Estimates, from a fitted model

For each compound: ML-estimated formation enthalpy [eV per atom]; ML-estimated volume per atom [Å³]
strontium thorate -3.67 16.70
ThGe3 -0.53 20.8
CaPuO3 (Pnma) -3.47 14.30
In2 Th3 -0.40 30.3
O6 Pu1 Ti2 -3.38 11.98